Properties predicted by machine learning (not calculations).

At the ML-r2SCAN+rVV10 level, amorphous Sn46Ge28Ti26 oxide (remark: a learned potential made the glass) shows a formation energy of -2.11 eV/atom.